Estimated by a model fitted to DFT

{"compound": "m-zirconium oxide", "system": "gallium-carbon pair (Ga(O)–C(i))", "method": "ML-estimated hybrid DFT (HSE06)", "remark": "shallow levels aren't counted", "charge-state transition level (0/-) referenced to the VBM [eV]": 3.4}
{"compound": "hafnium dioxide", "space_group": "Pca21, #29", "system": "magnesium-potassium pair (Mg(Hf)–K(i))", "method": "ML-estimated hybrid DFT (HSE06)", "association energy (Fermi level at the host's own trapped hole's level, energy released on pairing) [eV]": 0.38}
{"compound": "ordered Hf0.5Zr0.5O2", "space_group": "Pc, #7", "system": "carbon-iodine pair (C(Zr)–I(O)), ordered mixed crystal", "method": "surrogate hybrid DFT (HSE06)", "association energy (C(Zr)••• + I(O)••••• → (C(Zr)–I(O))••••••••, energy released on pairing) [eV]": 2.43}
{"compound": "C", "space_group": "Fd-3m", "system": "vacancy of C next to interstitial K", "method": "ML-predicted hybrid DFT (HSE06)", "association energy (V(C)′ + K(i)• → (V(C)–K(i))×, energy released on pairing) [eV]": 4.7}
{"compound": "rock-salt magnesia", "space_group": "Fm-3m, #225", "system": "migration of the gallium interstitial, -1 charge state", "method": "ML-predicted DFT (r2SCAN)", "migration barrier [eV]": 0.76}
{"compound": "4H-carborundum", "system": "aluminum-nitrogen pair (Al(Si)–N(C))", "method": "ML-predicted hybrid DFT (HSE06)", "association energy (Al(Si)′ + N(C)• → (Al(Si)–N(C))×, energy released on pairing) [eV]": 0.96}
{"compound": "beta-trisilicon tetranitride", "space_group": "P63/m, #176", "system": "lithium-oxygen pair (Li(Si)–O(N))", "method": "ML-predicted hybrid DFT (HSE06)", "remark": "shallow levels aren't counted", "charge-state transition level (-/2-) referenced to the VBM [eV]": 1.71}
{"compound": "hexagonal gallium(III) nitride", "system": "carbon-hafnium pair (C(N)–Hf(Ga))", "method": "ML-estimated hybrid DFT (HSE06)", "association energy (neutral defects, energy released on pairing) [eV]": 2.91}
{"compound": "diamond-cubic germanium", "space_group": "Fd-3m, #227", "system": "germanium-vacancy-assisted migration of germanium-site manganese, +2 charge state", "method": "ML-DFT (r2SCAN)", "migration barrier [eV]": 1.1}
{"compound": "diamond cubic elemental silicon", "space_group": "Fd-3m, #227", "system": "silver-sodium pair (Ag(Si)–Na(i))", "method": "ML-hybrid DFT (HSE06)", "remark": "shallow levels aren't counted", "charge-state transition level (0/-) referenced to the VBM [eV]": 0.77}
{"compound": "beta-gallia", "space_group": "C2/m, #12", "system": "carbon-iron pair (C(Ga)–Fe(Ga))", "method": "ML-hybrid DFT (HSE06)", "association energy (C(Ga)•• + Fe(Ga)• → (C(Ga)–Fe(Ga))•••, energy released on pairing) [eV]": -0.16}
{"compound": "corundum (aluminium oxide)", "system": "hydrogen-nickel pair (H(i)–Ni(i))", "method": "estimated hybrid DFT (HSE06)", "remark": "shallow levels aren't counted", "charge-state transition level (+/-) referenced to the VBM [eV]": 5.6}
{"compound": "hexagonal lanthanum(III) oxide", "system": "boron-silicon pair (B(La)–Si(La))", "method": "estimated hybrid DFT (HSE06)", "remark": "shallow levels aren't counted", "charge-state transition level (3+/2+) referenced to the VBM [eV]": 0.56}
{"compound": "BN", "space_group": "F-43m", "system": "Ge on B's site next to interstitial Cu", "method": "ML-predicted hybrid DFT (HSE06)", "association energy (neutral defects, energy released on pairing) [eV]": 2.83}
{"compound": "zircon-type hafnium orthosilicate", "system": "beryllium-phosphorus pair (Be(Hf)–P(Si))", "method": "estimated hybrid DFT (HSE06)", "association energy (Be(Hf)′′ + P(Si)′ → (Be(Hf)–P(Si))′′′, energy released on pairing) [eV]": 0.21}
{"compound": "tetragonal strontium titanium oxide", "system": "boron-chromium pair (B(Ti)–Cr(i))", "method": "ML-hybrid DFT (HSE06)", "association energy (B(Ti)′ + Cr(i)× → (B(Ti)–Cr(i))′, energy released on pairing) [eV]": 0.65}
{"compound": "alpha-stannous oxide", "space_group": "P4/nmm, #129", "system": "copper-fluorine pair (Cu(Sn)–F(O))", "method": "ML-hybrid DFT (HSE06)", "association energy (neutral defects, energy released on pairing) [eV]": 0.9}
{"compound": "2H-WSe2", "space_group": "P63/mmc", "system": "Ti on W's site next to Ti on W's site", "method": "estimated hybrid DFT (HSE06)", "association energy (neutral defects, energy released on pairing) [eV]": 0.11}
{"compound": "wurtzite AlN", "space_group": "P63mc", "system": "Si on Al's site next to interstitial Cr", "method": "surrogate hybrid DFT (HSE06)", "remark": "shallow levels aren't counted", "charge-state transition level (3+/2+) referenced to the VBM [eV]": 1.22}
{"compound": "α-quartz SiO2", "space_group": "P3221", "system": "Sr on Si's site next to interstitial O", "method": "ML-hybrid DFT (HSE06)", "remark": "shallow levels aren't counted", "charge-state transition level (-/2-) referenced to the VBM [eV]": 4.3}
{"compound": "wurtzite ZnO", "space_group": "P63mc", "system": "K on Zn's site next to Re on Zn's site", "method": "ML-estimated hybrid DFT (HSE06)", "association energy (neutral defects, energy released on pairing) [eV]": 3.09}
{"compound": "zinc-blende ZnS", "space_group": "F-43m, #216", "system": "migration of the molybdenum interstitial, +4 charge state", "method": "ML-hybrid DFT (HSE06)", "migration barrier [eV]": 1.6}
{"compound": "2H-molybdenum(IV) sulfide", "system": "magnesium-nitrogen pair (Mg(Mo)–N(S))", "method": "estimated hybrid DFT (HSE06)", "remark": "shallow levels aren't counted", "charge-state transition level (-/2-) referenced to the VBM [eV]": 0.85}
{"compound": "rutile stannic oxide", "space_group": "P42/mnm, #136", "system": "indium-magnesium pair (In(Sn)–Mg(Sn))", "method": "estimated hybrid DFT (HSE06)", "remark": "shallow levels aren't counted", "charge-state transition level (0/-) referenced to the VBM [eV]": 1.02}